{"formula": "Ta2Nb14FeSe32", "sg": "P1", "xc": "ML-r²SCAN+rVV10", "mass density [g/cm3]": 6.47}
{"formula": "Lu(TeO3)F", "sg": "No. 216", "xc": "ML-DFT-r2SCAN", "ε_ionic": 6.8}